Estimates for ideal, clean interfaces

compound	method	remark	W_sep [J/m^2]
hexagonal MoC (10-10)/orthorhombic SrBi2Ta2O9 (100)	ML-r2SCAN+rVV10	this method failed a lab check: work of separation	2.3
cubic NiAl (110)/α-BaCu2S2 (100)	ML-r2SCAN+rVV10	this method failed a lab check: work of separation	1.8
hexagonal Ta2GaC (0001)/tetragonal ZnGeP2 (101)	ML-r2SCAN+rVV10	this method failed a lab check: work of separation	3.2
bcc Nb (110)/orthorhombic TlI (111)	ML-r2SCAN+rVV10	this method failed a lab check: work of separation	1.2
YTaO4 (010) covered by Cu (001)	ML-r2SCAN+rVV10	this method failed a lab check: a work of adhesion's change between two substrates	0.9
antifluorite Rh2P (111)/monoclinic TaSe3 (10-1)	ML-r2SCAN+rVV10	-	0.9
orthorhombic CoGe2 (201)/CsCl-type ThTe (110)	ML-r2SCAN+rVV10	-	2
cubic LaPt2 (100)/tetragonal YSi2 (101)	ML-r2SCAN+rVV10	-	2.5
Pnnm Pd2B(010) on Pa-3 PdSb2(111)	ML-r2SCAN+rVV10	-	2.4
Cmcm HfGe2(010) on P63/mmc Mg(0001)	ML-r2SCAN+rVV10	-	2
tetragonal Cu2CdSnS4 (001)/rhombohedral MgAl2Se4 (0001)	ML-r2SCAN+rVV10	-	0.2
cubic InP (100)/cubic GaAs (100)	ML-r2SCAN+rVV10	-	2.4
hexagonal C (0001)/tetragonal Mo5Si3 (100)	ML-r2SCAN+rVV10	-	0.7
cubic LaPd3 (111)/β-Mo2N (001)	ML-r2SCAN+rVV10	-	2.6
L12 ThRh3 (110)/cubic AlAs (100)	ML-r2SCAN+rVV10	this method failed a lab check: work of separation	3.5
D03 Fe3Si (111)/cubic K2PtCl6 (111)	ML-r2SCAN+rVV10	this method failed a lab check: work of separation	1.4
tetragonal CuAl2 (101)/tetragonal CuAlS2 (101)	ML-r2SCAN+rVV10	this method failed a lab check: work of separation	1.2
I4/mcm CuAl2(110) on Fm-3m PbS(100)	ML-r2SCAN+rVV10	this method failed a lab check: work of separation	1
cubic HoTe (100)/rhombohedral Bi3Se4 (0001)	ML-r2SCAN+rVV10	-	0.7
cubic KBr (100)/sillenite Bi12GeO20 (100)	ML-r2SCAN+rVV10	-	0.4
cubic YP (100)/orthorhombic YGe3 (010)	ML-r2SCAN+rVV10	-	2.1
orthorhombic Cu2GeTe3 (010)/orthorhombic PbBi2S4 (001)	ML-r2SCAN+rVV10	this method failed a lab check: work of separation	0.4
cubic ScS (100)/rhombohedral KTbS2 (10-11)	ML-r2SCAN+rVV10	this method failed a lab check: work of separation	0.5
Im-3m V(100) on P4/mmm CuAu(101)	ML-r2SCAN+rVV10	-	3.3
cubic HfC (100)/tetragonal TeO2 (101)	ML-r2SCAN+rVV10	this method failed a lab check: work of separation	1.6
cubic ZrIr3 (111)/cubic Laves phase NdPt2 (111)	ML-r2SCAN+rVV10	-	4.1
hexagonal NiSb (10-11)/rhombohedral Sb (0001)	ML-r2SCAN+rVV10	-	1.2
Pm-3m HfRu(110) on I4/mmm Na2HgO2(001)	ML-r2SCAN+rVV10	this method failed a lab check: work of separation	1.8
cubic BaSnO3 (100)/cubic RbCaF3 (100)	ML-r2SCAN+rVV10	-	1
cubic SrO (100)/orthorhombic SrCO3 (101)	ML-r2SCAN+rVV10	-	0.7
cubic ZnAl2O4 (100)/orthorhombic AgCuS (010)	ML-r2SCAN+rVV10	-	1.5
hexagonal Ru (10-11)/tetragonal TaTe4 (110)	ML-r2SCAN+rVV10	-	2.1